Ga2AlP3 (space group Cmc21), Ga on P's site, in the growth that favours it most by ML-r2SCAN with HSE06 band edges (remark: further charges may be stable) → E_form at the VBM (q = 0) 2.39 eV
ordered MgSi₀.₅Sn₀.₅O₃ (space group P2₁/c, #14) by ML-r2SCAN → cohesive energy of the solid 5.39 eV per atom